Output of a DFT surrogate:

| Formula | Space group | Method | Formation energy from the elements [eV atom⁻¹] |
|---|---|---|---|
| ZrSc2C2 | C2/m | ML-PBEsol | -0.65 |
| LiCa$_{3}$Mg$_{2}$H$_{3}$ (lithium calcium magnesium hydride) | P4/nmm, no. 129 | ML-r2SCAN+D4 | -0.31 |
| WAg$_{2}$Si$_{2}$Se$_{6}$ | Cmcm, no. 63 | ML-r2SCAN | -0.32 |
| La$_{6}$CoPd$_{2}$ intermetallic | P2$_{1}$/c, no. 14 | ML-r2SCAN | -0.36 |
| Ni$_{4}$ZnSi$_{3}$ (nickel zinc silicide) | R3, no. 146 | ML-r2SCAN | -0.40 |
| Co$_{23}$OsPt$_{8}$ intermetallic | Amm2, no. 38 | ML-r2SCAN | -0.04 |
| Mg$_{2}$Hf$_{3}$ intermetallic | P$\bar{3}$m1, no. 164 | ML-r2SCAN | 0.07 |
| GeSb$_{2}$ | Fm$\bar{3}$m, no. 225 | ML-r2SCAN+D3 | 0.21 |
| SrCa$_{2}$Al$_{9}$ intermetallic | R$\bar{3}$m, no. 166 | ML-r2SCAN | -0.25 |
| VCoRhZn | P4mm | ML-r2SCAN | -0.31 |
| ordered Cs$_{0.3}$Rb$_{0.2}$Na$_{0.5}$InO$_{2}$ | P4/nbm, no. 125 | ML-r2SCAN+rVV10 | -1.78 |
| Pu$_{2}$ClF$_{4}$ | R$\bar{3}$m, no. 166 | ML-r2SCAN+U | -3.74 |